However they are worded, all statements below give machine-learned estimates of the named method's results, not calculations or measurements. Some random noise has been added.

The predicted interface segregation energy (referenced to the dopant inside the semiconductor, negative if the best interface site attracts it) for N on the Si sublattice at the junction of TiGa3 and Si(001) (remark: an idealized interface), using surrogate r2SCAN, is -2.00 eV.
We consider Ag at an interstitial site at the buried interface of amorphous Ca0.8Ge0.2O1.2-covered SiGe(001) (remark: an idealized interface; a learned potential made the glass), for which the surrogate r2SCAN interfacial segregation energy is -1.1 eV.
Question: For an interface between ZrGe2 (C49) and SiGe(110) containing an extra Fe atom between lattice sites (remark: an idealized interface), what is the segregation energy (final minus initial energy as the dopant leaves the semiconductor interior for the best interface site) in surrogate r2SCAN? Answer: -1.85 eV.
The segregation energy per dopant atom for a substitutional Se atom at the junction of amorphous Ga0.9Al0.1O1.5 and Si(001) (remark: an idealized interface; a learned potential made the glass), according to surrogate r2SCAN, is -1.62 eV.
For Sn occupying one Ge site placed at the Hf5Si3-on-Ge(111) interface (remark: an idealized interface), the segregation energy at the surrogate r2SCAN level of theory is -0.19 eV.
